A fitted model's guesses (not calculations).

We ran ML-DFT-r2SCAN on Cs3ScNb2O8 [P-3m1] and found that its hole mass is 4.7 m_0.

When In20.6Zn15.1B7.3O57 glass is calculated with ML-r2SCAN+rVV10 (remark: a learned potential made the glass), the modulus of elasticity is 96 GPa.

When In9As8N [No. 1] is calculated with ML-DFT-r2SCAN, the elastic shear modulus is 29.2 GPa.

When F_O in germanium dioxide [No. 136] is calculated with ML-DD-RSH-CAM (remark: further charges may be stable), the ε(1+/0) − Ev is 5.14 eV.